Compound, Symmetry, Case, Functional, Result
BaIn4Cu2IrPd4, Imm2, -, ML-r2SCAN meta-GGA, ρλ 18 ×10⁻¹⁶ Ω m²
La6U8Bi3Pt3N14O3, P4/mmm, -, ML-r²SCAN+rVV10, lowest of the three principal unscreened plasma energies 0.2 eV
Sr-Tb-Mg-Pt compound Sr3TbMg2Pt12, P63/mmc, -, ML-r2SCAN meta-GGA, volume 19 Å³/atom
U-Ru-Sn compound U2Ru2Sn, P-1, -, ML-r2SCAN meta-GGA, vibrational free energy F_vib at T = 200 K -16 meV/atom
indium gallium antimonide InGa2Sb3, Cmc21, -, ML-r²SCAN shifted to the HSE06 gap, long-wavelength birefringence 0.022
Ba-Rh-Cu compound BaRh2Cu, R3m, -, ML-r2SCAN meta-GGA, minimum unscreened plasma frequency 1.1 eV
BaCa2(AsO4)2, P-3, -, ML-r²SCAN shifted to the HSE06 gap, estimated absorption onset energy minus bandgap 0.47 eV
calcium vanadium oxide Ca2V2O7, Imma, at 300 K, ML-r²SCAN+U, median mean free path (MFP) of heat-conducting phonons 2.9 nm
zirconium manganese silicide Zr4Mn2Si5, Ibam, -, ML-r2SCAN meta-GGA, maximum spin moment within an atomic sphere 2.8 Bohr magnetons
Ba-Pd-Zn compound BaPd6Zn, P4/mmm, -, ML-r2SCAN meta-GGA, solar absorptance of an opaque sample 42 %
Hf2Ni2Cu2InAl, P-4m2, -, ML-r2SCAN meta-GGA, Debye temperature θD 333 K
palladium iron oxide PdFeO2, P63/mmc, -, ML-r²SCAN+U, μ_0M_s 0.00 T
Co4In13, C2/m, -, ML-r2SCAN meta-GGA, reflectance at 550 nm 60 %
yttrium palladium platinum antimonide Y2Pd3PtSb4, P-4m2, -, ML-r2SCAN meta-GGA, "ε″ (interband, 2 eV) 19"
Li9Am3Mg6Sb8, P-3m1, -, ML-r2SCAN meta-GGA, volume 23 Å³/atom
SrNd3MgGaO8, Amm2, -, ML-r2SCAN meta-GGA, maximum longitudinal piezoelectric stress coefficient 0.5 C/m2